Estimates for ideal, clean interfaces

We ran ML-r2SCAN+rVV10 on the β-W (110)/hexagonal AgCoO2 (10-10) interface (remark: this method failed a lab check: work of separation) and found that its work of separation W_sep is 2.95 J/m². When the monoclinic MgWO4 (010)/tetragonal BaCu2O2 (100) interface is calculated with ML-r2SCAN+rVV10, the work of separation W_sep is 0.64 J/m². We ran ML-r2SCAN+rVV10 on the CoAl (110)/B-terminated MgB2 (0001) interface (remark: this method has passed no lab check, and failed one on pairs that react) and found that its work of separation W_sep is 4.77 J/m². When the Sr (111)/V-terminated V3Si (111) interface is calculated with ML-r2SCAN+rVV10 (remark: this method has passed no lab check, and failed one on pairs that react), the work of separation W_sep is 1.66 J/m². When the tetragonal VNi3 (112)/hexagonal LaGa2 (0001) interface is calculated with ML-r2SCAN+rVV10, the work of separation W_sep is 3.76 J/m². We ran ML-r2SCAN+rVV10 on the Pd (001)/CaTiO3 (001) interface (remark: this method failed a lab check: a work of adhesion's change between two substrates) and found that its work of separation W_sep is 1.19 J/m². When the Fe (110)/corundum-type In2O3 (01−12) interface is calculated with ML-r2SCAN+rVV10 (remark: this method failed a lab check: a work of adhesion's change between two substrates), the work of separation W_sep is 2.49 J/m². We ran ML-r2SCAN+rVV10 on the CuZn (110)/Pd2Si (11−21) interface (remark: this method has passed no lab check, and failed one on pairs that react) and found that its work of separation W_sep is 2.69 J/m². We ran ML-r2SCAN+rVV10 on the cubic Fe4N (111)/palmierite-type Ba3P2O8 (0001) interface (remark: this method failed a lab check: work of separation) and found that its work of separation W_sep is 0.58 J/m². When the La (111)/Ta2C (0001) interface is calculated with ML-r2SCAN+rVV10 (remark: this method has passed no lab check, and failed one on pairs that react), the work of separation W_sep is 3.06 J/m². When the hexagonal YGa2 (10-11)/PuBr3-type DyCl3 (021) interface is calculated with ML-r2SCAN+rVV10 (remark: this method failed a lab check: work of separation), the work of separation W_sep is 0.6 J/m². When the orthorhombic NbB (001)/orthorhombic Rb2ZnCl4 (010) interface is calculated with ML-r2SCAN+rVV10 (remark: this method failed a lab check: work of separation), the work of separation W_sep is 0.76 J/m². We ran ML-r2SCAN+rVV10 on the hexagonal La (0001)/cubic ScAuSn (100) interface (remark: this method failed a lab check: work of separation) and found that its work of separation W_sep is 2.27 J/m². When the fcc Pt (110)/hexagonal HfB2 (11-20) interface is calculated with ML-r2SCAN+rVV10, the work of separation W_sep is 5 J/m². We ran ML-r2SCAN+rVV10 on the monoclinic Nb2Se3 (10-1)/tetragonal BaAu2O4 (110) interface (remark: this method failed a lab check: work of separation) and found that its work of separation W_sep is 0.9 J/m². When Rh(111) on MoSi2(110) (molybdenum disilicide structure) is calculated with ML-r2SCAN+rVV10 (remark: this method has passed no lab check, and failed one on pairs that react), the work of separation W_sep is 4.76 J/m². When the Heusler Co2MnGe (100)/rutile IrO2 (110) interface is calculated with ML-r2SCAN+rVV10, the work of separation W_sep is 3.51 J/m². When P63/mmc AuSn(10-10) on Fd-3m TiW(100) [bcc (100)] is calculated with ML-r2SCAN+rVV10, the work of separation W_sep is 3.05 J/m². We ran ML-r2SCAN+rVV10 on the orthorhombic HfSi2 (021)/orthorhombic TiSi (210) interface and found that its work of separation W_sep is 2.44 J/m². We ran ML-r2SCAN+rVV10 on the β-Mo2N (001)/body-centered tetragonal In (001) interface and found that its work of separation W_sep is 2.01 J/m². We ran ML-r2SCAN+rVV10 on Fd-3m HfW2(100) on I4/mmm Sr2ZnN2(001) (remark: this method failed a lab check: work of separation) and found that its work of separation W_sep is 2.54 J/m². We ran ML-r2SCAN+rVV10 on the cubic HfW2 (110)/cubic LaZn (110) interface and found that its work of separation W_sep is 3.55 J/m². We ran ML-r2SCAN+rVV10 on R-3m PdCoO2(0001) on P63/mmc MnAs(10-11) and found that its work of separation W_sep is 3.62 J/m². When the rhombohedral Bi (01-12)/tetragonal Mn2Au (001) interface is calculated with ML-r2SCAN+rVV10, the work of separation W_sep is 2.22 J/m². When the L21 Co2FeAl (100)/CsCl-type NdHg (111) interface is calculated with ML-r2SCAN+rVV10, the work of separation W_sep is 2.95 J/m². We ran ML-r2SCAN+rVV10 on the orthorhombic Y3Ge5 (001)/cubic La (110) interface and found that its work of separation W_sep is 2.45 J/m². When P6/mmm BaAg5(0001) on P63/mmc K3P(10-10) is calculated with ML-r2SCAN+rVV10 (remark: this method failed a lab check: work of separation), the work of separation W_sep is 0.79 J/m². When the orthorhombic Pt2Ge3 (201)/bcc Li (100) interface is calculated with ML-r2SCAN+rVV10, the work of separation W_sep is 2.23 J/m². When the orthorhombic Pb2OClF (010)/tetragonal Ba2CaWO6 (110) interface is calculated with ML-r2SCAN+rVV10, the work of separation W_sep is 0.43 J/m². We ran ML-r2SCAN+rVV10 on the tetragonal AuI (001)/marcasite-type OsSb2 (110) interface and found that its work of separation W_sep is 0.31 J/m². We ran ML-r2SCAN+rVV10 on the CuZn (110)/α-cristobalite-type SiO2 (111) interface (remark: this method failed a lab check: a work of adhesion's change between two substrates) and found that its work of separation W_sep is 0.58 J/m². When the Y (0001)/LaPO4 (001) interface is calculated with ML-r2SCAN+rVV10 (remark: this method failed a lab check: a work of adhesion's change between two substrates), the work of separation W_sep is 1.42 J/m².